Estimates for ideal, clean interfaces

formula  theory  work of separation (WoS) [J/m^2]
cubic LuS(100) deposited on cubic CoAl(100)  surrogate r²SCAN+rVV10  3.25
cubic PdCu₃(110) deposited on bcc Cr(110)  surrogate r²SCAN+rVV10  3.83